Cd3I5 (space group P-3m1) by ML-HSE06 -> estimated band gap 2.53 eV
Zn(0001) on LaPO4(010) (monazite structure) by ML-r²SCAN+rVV10 (remark: this method failed a lab check) -> work of separation 0.43 J/m²
Ti2MoZn (space group P4/mmm), (104) face by ML-r2SCAN -> work function 4.43 eV
TaS2/GaAs(100) Schottky junction by ML-r2SCAN -> interface energy 0.44 J/m²